K5(O2)Br3 in P4/mbm by ML-r2SCAN -> optical dielectric constant 2.47
monolayer ZrNCl on ZrSiTe by ML-r2SCAN+rVV10 with HSE06 band edges (remark: this method failed a lab check) -> electron barrier height 0.34 eV
BaHf0.25Ge0.75O3/KTa0.5Nb0.5O3, pseudomorphic on BaHf0.25Ge0.75O3(001) by an ML model of a dielectric-dependent hybrid+SOC (remark: this method failed a lab check) -> E_c(KTa0.5Nb0.5O3) - E_c(BaHf0.25Ge0.75O3) -0.41 eV
KSb2(PO4)(SO4)2 in P-1 by ML-r2SCAN -> low-frequency dielectric constant 13.9
Fr2PoBr4Cl2 in I4/mmm by ML-HSE06 -> optical dielectric constant 3.66
antifluorite Li2O(111) deposited on tetragonal Ga2Te5(121), lattice match 2 by ML-r2SCAN+rVV10 with HSE06 band edges -> E_v(Li2O) - E_v(Ga2Te5) -0.43 eV
In2ZnSn4 in I4/mmm by ML-r2SCAN -> K_0 47.9 GPa
amorphous Si60Mg35Ca5 oxynitride with 67% N by ML-r2SCAN+rVV10 (remark: a learned potential made the glass) -> density 2.92 g/cm^3
Sc3RhO in Cmcm, (010) surface by ML-r2SCAN -> electron work function 3.37 eV
Nb5Fe2Al13 in I4/m by ML-r2SCAN -> plasma frequency ω_p 2.21 eV
K2Na2TeS in P4mm by ML-r2SCAN+rVV10 -> estimated band gap 2.65 eV
Ti(0001)/TiO2(100) (rutile type) by ML-r2SCAN+rVV10 (remark: this method failed a lab check) -> W_sep 3.26 J m⁻²
MgY2Se4 (2L) by ML-r2SCAN+rVV10 (remark: this method failed a lab check) -> work of separation W_sep 0.285 J m⁻²
YFeBiPRu in I4/mmm by ML-r2SCAN -> estimated band gap 0.00 eV
Gd8Hf3O8 in C2/m, (001)-oriented surface by ML-r2SCAN -> electron work function 3.00 eV
AlLu deposited on amorphous Al2O3, with 2 O/nm² at the interface by ML-r2SCAN (remark: a learned potential made the glass; this method failed a lab check) -> EWF 3.40 eV
amorphous arsenic-antimony-selenium (12 at.% As, 15 at.% Sb and 73 at.% Se) by ML-HSE06 (remark: a learned potential made the glass) -> estimated energy gap excluding band tails 1.72 eV
YAuF6 in P42/m by ML-r2SCAN -> CBM effective mass 8.3 m₀
Mo(110)/calcite-type CaCO3(10−14) by ML-r2SCAN+rVV10 with HSE06 band edges -> electron barrier height 3.02 eV
Ti4Nb5 in I4/mmm by ML-PBEsol -> shear modulus μ 25.2 GPa
YPO4 in P21/c, (001) surface by ML-r2SCAN+rVV10 -> VBM depth below vacuum 7.76 eV
a-Sn-Ga-In-Zn-O (cation ratio Sn:Ga:In:Zn = 51:19:18:12) by ML-r2SCAN+rVV10 (remark: a learned potential made the glass) -> E 122 GPa
orthorhombic PbZrO3(100) deposited on monoclinic TiS3(101) by ML-r2SCAN+rVV10 with HSE06 band edges -> E_v(PbZrO3) - E_v(TiS3) -0.35 eV
Bi3NbO7 in P-1, (100)-oriented surface by ML-r2SCAN -> surface formation energy 0.45 J m⁻²
orthorhombic Ru5Si3(010) grown on pyrochlore La2Zr2O7(110) by ML-r2SCAN+rVV10 (remark: this method failed a lab check) -> W_sep 1.11 J m⁻²
cubic FeNi3(111) contact on tetragonal Bi2O2Se(112) by ML-r2SCAN+rVV10 with HSE06 band edges (remark: this method failed a lab check) -> electron barrier height -0.49 eV
AlInSnHgAsP3 in R3c, Sn on As's site by an ML model of the study of a defect (r2SCAN, against HSE06's band edges) (remark: further charges may be stable) -> defect formation energy E_f (E_F at midgap, most favorable chemical potentials) 1.21 eV
BaSn0.25Ti0.75O3/CaSnO3, pseudomorphic on PbHfO3(001) by an ML model of a dielectric-dependent hybrid+SOC (remark: this method failed a lab check) -> E_c(CaSnO3) - E_c(BaSn0.25Ti0.75O3) 0.22 eV
amorphous Lu2Ge2O7 on GaN by ML-r2SCAN with hybrid band edges (remark: a learned potential made the glass; this method failed a lab check) -> electron barrier height 1.30 eV
CsSrH3 in Pm-3m by ML-r2SCAN+rVV10 -> estimated band gap 3.27 eV
LaAm2Pb3O7 in R3 by ML-r2SCAN -> E_form -2.36 eV/atom
TlDyO2 in R-3m, (10-14)-oriented surface by ML-r2SCAN+rVV10 -> surface formation energy 0.68 J m⁻²